Estimated by a model fitted to DFT

[estimated r²SCAN+rVV10] Fd-3m TiW(100) [bcc (100)] on P-1 Bi4O7(010) (remark: this method failed a lab check: work of separation): work of separation = 3.19 J m-2
[estimated r²SCAN+rVV10] Fd-3m YRh2(111) on P-3m1 SrMg2As2(0001) (remark: this method failed a lab check: work of separation): work of separation = 2.08 J m-2
[estimated r²SCAN+rVV10] CsAu(110)/Rb₂SnCl₆(110) interface: work of separation = 0.3 J m-2
[estimated r²SCAN+rVV10] ScTe(101̄0)/Fe₂B(101) interface: work of separation = 1.22 J m-2
[estimated r²SCAN+rVV10] Pb₂OClF(010)/BaO(100) interface: work of separation = 0.33 J m-2
[estimated r²SCAN+rVV10] IrO₂(100)/Ta₂C(011̄1) interface: work of separation = 4.4 J m-2
[estimated r²SCAN+rVV10] Ti₂C(100)/Na₃As(0001) interface (remark: this method failed a lab check: work of separation): work of separation = 1.2 J m-2
[estimated r²SCAN+rVV10] Co₂MnSi(111)/Sr₃GaN₃(0001) interface (remark: this method failed a lab check: work of separation): work of separation = 2.51 J m-2
[estimated r²SCAN+rVV10] La(111)/Ti₅Si₃(101̄0) (Mn5Si3 type) (remark: this method has passed no lab check, and failed one on pairs that react): work of separation = 2.7 J m-2
[estimated r²SCAN+rVV10] NbRu(110)/NiGe(011) interface: work of separation = 3.65 J m-2
[estimated r²SCAN+rVV10] NiSb(0001)/GaAs(111)A interface (remark: this method failed a lab check: work of separation): work of separation = 2.32 J m-2
[estimated r²SCAN+rVV10] PaAs₂(001)/Te₂SO₇(010) interface (remark: this method failed a lab check: work of separation): work of separation = 0.65 J m-2